Estimated by a model fitted to DFT

{"formula": "PdCu3(110) on an YFeO3(100) substrate", "xc": "ML-predicted r2SCAN+rVV10", "remark": "this method failed a lab check: work of separation", "ideal work of separation [J/m2]": 2}